Q: What does ML-r2SCAN give for a-SiO$_2$/(B,Yb)O$_x$/a-HfO$_2$ (B:Yb = 50:50 in the interlayer) (remark: a learned potential made the glass; this method failed a lab check; the HfO2 is largely crystalline)?
A: The V$_t$ shift is -0.196 V.

Q: What does ML-r2SCAN give for a-SiO$_2$/(Po,Ca)O$_x$/a-HfO$_2$ (Po:Ca = 75:25 in the interlayer) (remark: a learned potential made the glass; this method failed a lab check; the HfO2 is largely crystalline)?
A: The V$_t$ shift is -0.871 V.

Q: What does ML-r2SCAN give for a-SiO$_2$/(Cs,Pb)O$_x$/a-HfO$_2$ (Cs:Pb = 75:25 in the interlayer) (remark: a learned potential made the glass; this method failed a lab check; the HfO2 is largely crystalline)?
A: The V$_t$ shift is -1.960 V.

Task: estimate the ML-r2SCAN result for a-SiO$_2$/a-HfO$_2$ (oxide layer: 50% Dy + 50% Ta, 3.6×10¹⁴ cations/cm²) (remark: a learned potential made the glass; this method failed a lab check; the HfO2 is largely crystalline).
Answer: V$_t$ shift -0.175 V

Q: What does ML-r2SCAN give for amorphous SiO2/HfO2 with an oxide layer of 50% Al and 50% Tm (remark: a learned potential made the glass; this method failed a lab check; the HfO2 is largely crystalline)?
A: The V$_t$ shift is -0.090 V.

Q: What does ML-r2SCAN give for a-SiO$_2$/(Gd,Sc)O$_x$/a-HfO$_2$ (Gd:Sc = 50:50 in the interlayer) (remark: a learned potential made the glass; this method failed a lab check; the HfO2 is largely crystalline)?
A: The V$_t$ shift is -0.297 V.

Q: What does ML-r2SCAN give for a-SiO$_2$/(La,Te)O$_x$/a-HfO$_2$ (La:Te = 75:25 in the interlayer) (remark: a learned potential made the glass; this method failed a lab check; the HfO2 is largely crystalline)?
A: The V$_t$ shift is -0.617 V.

Q: What does ML-r2SCAN give for a-SiO$_2$/(Ta,Pm)O$_x$/a-HfO$_2$ (Ta:Pm = 75:25 in the interlayer) (remark: a learned potential made the glass; this method failed a lab check; the HfO2 is largely crystalline)?
A: The V$_t$ shift is -0.214 V.

Task: estimate the ML-r2SCAN result for a-SiO$_2$/(La,Lu)O$_x$/a-HfO$_2$ (La:Lu = 50:50 in the interlayer) (remark: a learned potential made the glass; this method failed a lab check; the HfO2 is largely crystalline).
Answer: V$_t$ shift -0.449 V

Q: What does ML-r2SCAN give for a-SiO$_2$/(Mg,Tc)O$_x$/a-HfO$_2$ (Mg:Tc = 50:50 in the interlayer) (remark: a learned potential made the glass; this method failed a lab check; the HfO2 is largely crystalline)?
A: The V$_t$ shift is -0.295 V.

Task: estimate the ML-r2SCAN result for a-SiO$_2$/(Be,Ti)O$_x$/a-HfO$_2$ (Be:Ti = 50:50 in the interlayer) (remark: a learned potential made the glass; this method failed a lab check; the HfO2 is largely crystalline).
Answer: V$_t$ shift 0.030 V

Q: What does ML-r2SCAN give for a-SiO$_2$/(Al,In)O$_x$/a-HfO$_2$ (Al:In = 50:50 in the interlayer) (remark: a learned potential made the glass; this method failed a lab check; the HfO2 is largely crystalline)?
A: The V$_t$ shift is -0.015 V.

Task: estimate the ML-r2SCAN result for a-SiO$_2$/(Ti,Po)O$_x$/a-HfO$_2$ (Ti:Po = 75:25 in the interlayer) (remark: a learned potential made the glass; this method failed a lab check; the HfO2 is largely crystalline).
Answer: V$_t$ shift -0.568 V

Q: What does ML-r2SCAN give for a-SiO$_2$/TlO_x/a-HfO$_2$ (remark: a learned potential made the glass; this method failed a lab check; the HfO2 is largely crystalline)?
A: The V$_t$ shift is -1.157 V.

Q: What does ML-r2SCAN give for a-SiO$_2$/(In,C)O$_x$/a-HfO$_2$ (In:C = 75:25 in the interlayer) (remark: a learned potential made the glass; this method failed a lab check; the HfO2 is largely crystalline)?
A: The V$_t$ shift is -0.155 V.

Task: estimate the ML-r2SCAN result for a-SiO$_2$/(Al,B)O$_x$/a-HfO$_2$ (Al:B = 75:25 in the interlayer) (remark: a learned potential made the glass; this method failed a lab check; the HfO2 is largely crystalline).
Answer: V$_t$ shift 0.136 V